At the ML-r2SCAN level, orthorhombic Y$_2$Pt$_4$Ga$_5$ in No. 69 shows a Drude plasma frequency of 3.67 eV.
According to ML-r2SCAN, YIn$_3$ on H-terminated diamond(111) has a specific interfacial energy of -0.30 J/m2.
At the ML-r2SCAN level, Sr3Hf on amorphous ZrO2 (remark: a learned potential made the glass; this method failed a lab check) shows a Φ$_m$,eff of 3.55 eV.
According to ML-r2SCAN, tetragonal Mn$_5$Sb$_8$Ru$_5$ in No. 131 has a Drude plasma frequency of 2.20 eV.
According to ML-r2SCAN, La3Y5O12 in P1 has a hole effective mass m$_p$* of 6.0 m0.
According to ML-r2SCAN+rVV10 with HSE06 band edges, rhombohedral Ca$_2$PI(0001) with an orthorhombic Cr$_3$C(011) overlayer (remark: this method failed a lab check) has a barrier height Φ$_{Bn}$ of 0.92 eV.
According to ML-r2SCAN with HSE06 band edges, the $\mathrm{K_{Ba}}$ defect in monoclinic Ba$_2$Mg$_3$F$_{10}$ in No. 12 (remark: further charges may be stable) has an E(−/0) - E$_{VBM}$ of 2.37 eV.
At the ML-HSE06 level, monoclinic Tl$_3$Sn$_2$PaS$_6$ in No. 12 shows an estimated VBM–CBM gap of 1.81 eV.
At the ML-r2SCAN+rVV10 level, the (001) monoclinic Sr(N$_3$)Cl surface in No. 11 shows a surface energy σ of 0.36 J/m2.
According to ML-r2SCAN, rhombohedral NbZn$_3$Al$_3$ in No. 166 has a bulk elastic modulus of 113 GPa.
According to ML-r2SCAN+rVV10, amorphous (Ge$_{0.93}$Sn$_{0.07}$)O$_2$ (remark: a learned potential made the glass) has a formation energy of -1.69 eV/atom.
At the ML-r2SCAN level, the (11$\bar{2}$2) hexagonal VOs$_2$ surface in No. 194 shows a work function of 4.75 eV.
At the ML-HSE06 with spin–orbit coupling level, a Ga$_{0.5}$In$_{0.5}$As/In$_{0.1875}$Al$_{0.3125}$Ga$_{0.5}$As heterostructure grown on In$_{0.25}$Al$_{0.75}$As(001) (remark: this method failed a lab check) shows a valence band offset E$_v$(In$_{0.5}$Ga$_{0.5}$As) − E$_v$(In$_{0.1875}$Al$_{0.3125}$Ga$_{0.5}$As) of 0.22 eV.
At the ML-r2SCAN+U level, tetragonal Rb$_3$Cu$_2$Ag$_4$Sn$_3$Br$_{24}$ in No. 123 shows a Drude plasma frequency of 0.95 eV.
According to ML-r2SCAN with hybrid band edges, amorphous Ta0.8Zr0.2O2.4 on monolayer WSe2 (remark: a learned potential made the glass; this method failed a lab check) has an electron injection barrier of 0.36 eV.
At the ML-r2SCAN+rVV10 level, Fm-3m TaC(100) on Pm-3m TaIr3(100) (remark: this method failed a lab check) shows a W$_{sep}$ of 3.89 J/m2.